largely disordered Pb on amorphous HfSiO4 with 4.5 O/nm² between them by ML-r2SCAN (remark: a learned potential made the glass; this method failed a lab check) -> effective gate work function φm,eff 4.82 eV
crystalline Y on amorphous ZrO2 by ML-r2SCAN (remark: a learned potential made the glass; this method failed a lab check) -> effective gate work function φm,eff 3.51 eV
ZrO2 covered by Au3Pd, with 4.5 interfacial O atoms per nm² by ML-r2SCAN (remark: a learned potential made the glass; this method failed a lab check) -> effective gate work function φm,eff 6.11 eV
Al2O3 covered by crystalline ZnBaN2 by ML-r2SCAN (remark: a learned potential made the glass; this method failed a lab check) -> effective gate work function φm,eff 3.49 eV
Al2O3 covered by Sr3Nb by ML-r2SCAN (remark: a learned potential made the glass; this method failed a lab check) -> effective gate work function φm,eff 3.28 eV
ZrO2 covered by Ga3Co, with 7 interfacial O atoms per nm² by ML-r2SCAN (remark: a learned potential made the glass; this method failed a lab check) -> effective gate work function φm,eff 4.44 eV
SiO2 covered by Y3Zn by ML-r2SCAN (remark: a learned potential made the glass; this method failed a lab check) -> effective gate work function φm,eff 3.25 eV
Pt3C on amorphous HfSiO4 by ML-r2SCAN (remark: a learned potential made the glass; this method failed a lab check) -> effective gate work function φm,eff 5.15 eV
HfO2 covered by crystalline WAlC2, with 2 interfacial O atoms per nm² by ML-r2SCAN (remark: a learned potential made the glass; this method failed a lab check) -> effective gate work function φm,eff 4.02 eV
ZrO2 covered by largely disordered Pb3Al by ML-r2SCAN (remark: a learned potential made the glass; this method failed a lab check) -> effective gate work function φm,eff 3.84 eV
CdSi on amorphous SiO2 by ML-r2SCAN (remark: a learned potential made the glass; this method failed a lab check) -> effective gate work function φm,eff 3.88 eV
crystalline Os3Ru on amorphous ZrO2 by ML-r2SCAN (remark: a learned potential made the glass; this method failed a lab check) -> effective gate work function φm,eff 4.58 eV
Al2O3 covered by crystalline TaAlN2, with 7 interfacial O atoms per nm² by ML-r2SCAN (remark: a learned potential made the glass; this method failed a lab check) -> effective gate work function φm,eff 4.74 eV
Al2O3 covered by NbOs by ML-r2SCAN (remark: a learned potential made the glass; this method failed a lab check) -> effective gate work function φm,eff 4.02 eV
ZrO2 covered by crystalline HfNbN2 by ML-r2SCAN (remark: a learned potential made the glass; this method failed a lab check) -> effective gate work function φm,eff 3.82 eV
HfO2 covered by crystalline Au3Ni by ML-r2SCAN (remark: a learned potential made the glass; this method failed a lab check) -> effective gate work function φm,eff 4.96 eV
Mo3Mn on amorphous HfSiO4 by ML-r2SCAN (remark: a learned potential made the glass; this method failed a lab check) -> effective gate work function φm,eff 4.13 eV
ZrO2 covered by MoSc, with 4.5 interfacial O atoms per nm² by ML-r2SCAN (remark: a learned potential made the glass; this method failed a lab check) -> effective gate work function φm,eff 3.53 eV
largely disordered HfNi on amorphous HfSiO4 by ML-r2SCAN (remark: a learned potential made the glass; this method failed a lab check) -> effective gate work function φm,eff 3.93 eV
ZrO2 covered by CoMo, with 4.5 interfacial O atoms per nm² by ML-r2SCAN (remark: a learned potential made the glass; this method failed a lab check) -> effective gate work function φm,eff 4.48 eV
SiO2 covered by Ba3Cd by ML-r2SCAN (remark: a learned potential made the glass; this method failed a lab check) -> effective gate work function φm,eff 2.81 eV
Al2O3 covered by Os3Ti by ML-r2SCAN (remark: a learned potential made the glass; this method failed a lab check) -> effective gate work function φm,eff 4.32 eV
TiCa on amorphous HfO2 by ML-r2SCAN (remark: a learned potential made the glass; this method failed a lab check) -> effective gate work function φm,eff 3.26 eV
HfSiO4 covered by crystalline HfAuN2 by ML-r2SCAN (remark: a learned potential made the glass; this method failed a lab check) -> effective gate work function φm,eff 4.61 eV
HfSiO4 covered by AlNb by ML-r2SCAN (remark: a learned potential made the glass; this method failed a lab check) -> effective gate work function φm,eff 3.99 eV
Al2O3 covered by IrLu by ML-r2SCAN (remark: a learned potential made the glass; this method failed a lab check) -> effective gate work function φm,eff 3.62 eV
largely disordered Au3Zr on amorphous ZrO2 with 7 O/nm² between them by ML-r2SCAN (remark: a learned potential made the glass; this method failed a lab check) -> effective gate work function φm,eff 4.61 eV
ZrO2 covered by IrMo by ML-r2SCAN (remark: a learned potential made the glass; this method failed a lab check) -> effective gate work function φm,eff 4.33 eV
ZrO2 covered by crystalline Hf3CuN4 by ML-r2SCAN (remark: a learned potential made the glass; this method failed a lab check) -> effective gate work function φm,eff 3.68 eV
HfO2 covered by Lu3Si, with 4.5 interfacial O atoms per nm² by ML-r2SCAN (remark: a learned potential made the glass; this method failed a lab check) -> effective gate work function φm,eff 3.35 eV
Al2O3 covered by Pt3Sn by ML-r2SCAN (remark: a learned potential made the glass; this method failed a lab check) -> effective gate work function φm,eff 4.98 eV
HfO2 covered by crystalline AgTi by ML-r2SCAN (remark: a learned potential made the glass; this method failed a lab check) -> effective gate work function φm,eff 3.68 eV